Learned estimates of DFT results for real and hypothetical materials:

Compound; Space group; System; Theory; Remark; Result
tetragonal SnTi8ZrO20; #113; temperature: 300 K; ML-DFT-r2SCAN; -; isotopically pure lattice thermal conductivity 2.56 W/(m K)
tetragonal Sc3Si2; #127; (2 0 1) face; ML-RPBE; -; adsorption energy of Cl by RPBE -2.68 eV
monoclinic Li2CuCa2; #12; -; ML-DFT-r2SCAN; -; formation energy -0.02 eV per atom
tetragonal In (110) on a MgIr (100) [Pm-3m] substrate, fit 3; -; -; ML-r²SCAN+rVV10; this method failed a lab check; work of separation 3.68 J/m²
amorphous Ge25S16Te59; -; -; ML-r²SCAN+rVV10; a learned potential made the glass; Young's modulus 19.5 GPa
ErCuO3; Pnma; -; ML-DFT-HSE06; -; electronic permittivity 6.79
trigonal AlSF; #156; -; ML-r²SCAN+rVV10; -; mean electron effective mass 0.52 electron masses
monoclinic ZrGaLaCaO6; #7; neutral oxygen monovacancy, O-rich conditions; ML-DFT-r2SCAN; -; formation energy 5.97 eV
Pm-3m BaMoO3(100) on P3121 GaPO4(0001); -; -; ML-r²SCAN+rVV10 with HSE06 band edges; this method failed a lab check; electron barrier 1.93 eV
AgMgInS3; Cm; -; ML-DFT-r2SCAN; -; bulk modulus 59 GPa
HoAl3Sb4; P-43m; Cr on Al's site; an ML model of the study of a defect (r²SCAN+rVV10, against HSE06's band edges); further charges may be stable; defect's formation energy in mid-gap, under the growth that favours it 1.31 eV
amorphous Sn31Te41Se28; -; -; ML-r²SCAN+rVV10; a learned potential made the glass; formation energy -0.12 eV/atom